ML estimates for known or invented materials (not simulated directly)

Within ML-r2SCAN, Zr9C2N4 in P-3c1 is found to have a shear modulus of 105 GPa. Within ML-HSE06, SrHfS3 in Pnma is found to have an electronic permittivity of 6.74. Within ML-HSE06 + SOC, the interface of GaN with Mg0.375Zn0.625O on a (0001) In0.0625Ga0.9375N substrate (remark: this method failed a lab check) is found to have a hole barrier from the first layer into the second of 0.29 eV. Within ML-r2SCAN, the Zn2Ir3Al (10-14) surface in R-3m is found to have a work function of 4.80 eV. amorphous SiO2/HfO2 with an oxide layer of 75% Zr and 25% V was studied in ML-r2SCAN (remark: a learned potential made the glass; this method failed a lab check; the HfO2 is largely crystalline), where its threshold shift equals -0.144 V. Within ML-r2SCAN+rVV10, YGa2(11-20) [P6/mmm] on an YAlSb2(100) [P-4m2] [zincblende (110)] substrate (remark: this method failed a lab check) is found to have a work of separation of 1.64 J/m². Within ML-r2SCAN+rVV10, glassy Mg0.52Si0.4B0.08O0.93N0.34 (remark: a learned potential made the glass) is found to have a density of 2.81 g/cm³. Within ML-r2SCAN with HSE06 band edges, a N dopant on an O site (NO) in Sr2BiScO6 in P2_1/c (remark: further charges may be stable) is found to have a transition level above valence band (0/-1) of 2.26 eV. Mn2Ti3GeO12 in Cmmm (at T = 300 K) was studied in ML-r2SCAN+U, where its isotopically pure lattice thermal conductivity equals 14.1 W/(m K). VRu4Zn3 in P4/mmm was studied in ML-r2SCAN, where its plasma frequency equals 4.92 eV. Within ML-r2SCAN with HSE06 band edges, antisite N on the C sublattice (NC) in PH2C6Br2NO in P2_1/c (remark: further charges may be stable) is found to have a transition level above valence band (0/-1) of 2.03 eV. An isolated Mn impurity in Pr in P6_3/mmc was studied in ML-r2SCAN, where its heat of solution from its element equals 0.65 eV. Within ML-r2SCAN, the Ba7Au2N2 (311) surface in C2/m is found to have a work function of 2.34 eV. YAg on GaP(001) was studied in ML-r2SCAN with HSE06 band edges (remark: this method failed a lab check), where its electron barrier equals 0.79 eV. MgCr2O6 in Amm2 was studied in ML-r2SCAN+U (remark: without LO-TO splitting), where its highest zone-center phonon frequency equals 1082 cm-1. Within ML-r2SCAN, a neutral Lu vacancy in LuNbS4 in C2/c (Lu-rich) is found to have a formation energy of 8.21 eV. Sn and Ba on each other's sites in Ba2Sn in I4/mmm (charge: 0) was studied in ML-r2SCAN+rVV10, where its energy to exchange two nearby atoms equals 3.44 eV. Within ML-r2SCAN+rVV10, a Bi(0001) coating on delafossite-type PtCoO2(11−20) (remark: this method failed a lab check) is found to have a work of separation of 1.10 J/m². CaZn2Al3 in P6/mmm was studied in ML-r2SCAN, quasi-harmonic to first order, where its mean linear thermal expansion at 300 K by r2SCAN equals 18.0 10⁻⁶/K. Ba3ZnTiWO9 in P63mc (at 300 K) was studied in ML-r2SCAN, where its isotopically pure lattice thermal conductivity equals 2.22 W/(m K). the Sc4Ti8ZnIn2Sn9 (111) surface in Cmm2 was studied in ML-r2SCAN, where its surface energy equals 1.27 J/m2. Within ML-PBEsol, TcBi in P6_3/mmc is found to have a bulk modulus of 114 GPa. Within ML-r2SCAN+rVV10, a neutral missing S atom (VS) in Ca2Cd2Sb2S in P4_2/mbc (under sulfur-rich conditions) is found to have a formation energy of 4.63 eV. Within ML-r2SCAN+rVV10 with HSE06 band edges, a film of NiMnSb(110) [F-43m] on BN(110) [F-43m] (remark: this method failed a lab check) is found to have an electron barrier of 2.94 eV.